Approximate values from a learned model for known or invented materials (not simulated directly).

Crystal & Space group & System & Method & Heat capacity weighted anharmonic linewidth percent of frequency \\
\hline
CuDy2O14S2Te2 & P-1 & T/K = 300 & ML-r2SCAN+U & 2.50 \\